A fitted model's guesses (not first-principles results).

| crystal | functional | remark | Schottky barrier Φn [eV] |
|---|---|---|---|
| Y2In on Si(111), with segregated Sb | ML-r2SCAN with HSE06 band edges | this method failed a lab check | 0.27 |